Estimated by a model fitted to DFT

We ran ML-estimated HSE06 hybrid DFT on a pair made of a Li interstitial and a Li interstitial in m-hafnium dioxide and found that its pairing energy for neutral defects (positive means attraction) is 0.76 eV.